Values estimated by a neural network for real and hypothetical materials (not first-principles results).

Crystal	Method	Remark	Schottky barrier to the conduction band [eV]
MgCu2/O-terminated diamond(100)	ML-r2SCAN with HSE06 band edges	this method failed a lab check	4.2
Ru on β-Ga2O3(100)	ML-r2SCAN with HSE06 band edges	this method failed a lab check	0.6